Crystal & Symmetry & System & Functional & Remark & Result \\
\hline
Cu$_{2}$MnGeTe$_{4}$ & I-4 & Be dopant on a Mn site (Be$_{Mn}$) & ML-r2SCAN+rVV10 with HSE06 band edges & further charges may be stable & charge-state transition level (1-/0) referenced to the VBM 0.52 eV \\
Mg$_{2}$Al$_{2}$Se$_{5}$ & P-3m1 & Li dopant on a Mg site (Li$_{Mg}$), defect formation energy minimized over growth conditions & ML-r2SCAN+rVV10 with HSE06 band edges & further charges may be stable & defect formation energy with E$_{F}$ halfway between the VBM and CBM 0.37 eV \\